- tetragonal CuGaS₂ (copper gallium sulfide) (P4̄m2), point defect V(Cu), in the growth that favours it most: ML-r2SCAN with HSE06 band edges (remark: further charges may be stable) formation energy for EF in the middle of the band gap -0.29 eV
- monoclinic WO₃ (tungsten oxide) (P2₁/c), point defect Sc(W): an ML model of the study of a defect (r2SCAN, against HSE06's band edges) (remark: further charges may be stable) defect formation energy (DFE) with EF at the center of the band gap, under defect-favoring growth conditions 3.73 eV
- hexagonal La₃AgSiS₇ (P6₃), point defect Ti(La), in the growth that favours it most: ML-r2SCAN with HSE06 band edges (remark: further charges may be stable) formation energy for EF in the middle of the band gap 1.61 eV
- rhombohedral La₂O₃ (lanthanum oxide) (R3̄c), point defect V(O), in the growth that favours it most: ML-r2SCAN with HSE06 band edges (remark: further charges may be stable) formation energy for EF in the middle of the band gap -1.35 eV
- monoclinic CuBeGaSe₃ (copper beryllium gallium selenide) (Cm), point defect Sb(Se), in the growth that favours it most: ML-r2SCAN with HSE06 band edges (remark: further charges may be stable) formation energy for EF in the middle of the band gap 0.86 eV
- rhombohedral NaTlO₂ (sodium thallium oxide) (R3̄m), point defect Sr(Tl), in the growth that favours it most: ML-r2SCAN with HSE06 band edges (remark: further charges may be stable) formation energy for EF in the middle of the band gap 1.47 eV
- Ruddlesden–Popper Dy₂Ti₂O₅S₂, point defect V(Ti), in the growth that favours it most: ML-r2SCAN with HSE06 band edges (remark: further charges may be stable) formation energy for EF in the middle of the band gap 4.25 eV
- ullmannite-type BiIrSe, point defect Cl(Se), in the growth that favours it most: ML-r2SCAN with HSE06 band edges (remark: further charges may be stable) formation energy for EF in the middle of the band gap 1.14 eV
- tetragonal ordered NaGa₀.₅Al₀.₅S₂ (I4̄2m), point defect Sb(S), in the growth that favours it most: ML-r2SCAN+rVV10 with HSE06 band edges (remark: further charges may be stable) formation energy for EF in the middle of the band gap 1.79 eV
- trigonal GaGeO₃ (P3̄1m), point defect In(Ge): an ML model of the study of a defect (r2SCAN, against HSE06's band edges, with one trapped carrier's self-interaction removed) (remark: further charges may be stable) defect formation energy (DFE) with EF at the center of the band gap, under defect-favoring growth conditions 2.20 eV
- tetragonal Ni₂HfCO₆ (P4mm), point defect V(C), in the growth that favours it most: ML-r2SCAN with HSE06 band edges (remark: further charges may be stable) formation energy for EF in the middle of the band gap 2.79 eV
- cubic Y₃Al₅O₁₂ (yttrium aluminum oxide) (Ia3̄d), point defect Cl(O), in the growth that favours it most: ML-r2SCAN with HSE06 band edges (remark: further charges may be stable) formation energy for EF in the middle of the band gap 1.29 eV
- triclinic ZnIn₂Se₂S₂ (P1), point defect Hᵢ, in the growth that favours it most: ML-r2SCAN+rVV10 with HSE06 band edges (remark: further charges may be stable) formation energy for EF in the middle of the band gap 1.01 eV
- triclinic CuTcO₄Br (P1̄), point defect V(O), in the growth that favours it most: ML-r2SCAN with HSE06 band edges (remark: further charges may be stable) formation energy for EF in the middle of the band gap 1.53 eV
- cubic ZnSe (zinc selenide) (F4̄3m), point defect Zn(Se), in the growth that favours it most: ML-r2SCAN+rVV10 with HSE06 band edges (remark: further charges may be stable) formation energy for EF in the middle of the band gap 2.55 eV
- ZnGeO3 (C2/c), interstitial O, in the growth that favours it most: ML-r2SCAN with HSE06 band edges (remark: further charges may be stable) formation energy for EF in the middle of the band gap 3.27 eV